Estimated by a model fitted to DFT

ML-estimated r2SCAN+rVV10 gives PdCoO₂(011̄2) (R3̄m) on top of PtSn(101̄0) (P6₃/mmc) a separation work of 1.42 J/m².

ML-estimated r2SCAN+rVV10 predicts that La₂O₃(011̄1) (P3̄m1) on top of La₂O₂S(0001) (P3̄m1) has a separation work of 1.48 J/m².

ML-estimated r2SCAN+rVV10 predicts that CdF₂(110) (Fm3̄m) on top of TiO₂(101) (I4₁/amd) has a separation work of 1.3 J/m².

ML-estimated r2SCAN+rVV10 predicts that R-3m RbNdS2(10-14) on P21/c As2Se3(010) has a separation work of 0.37 J/m².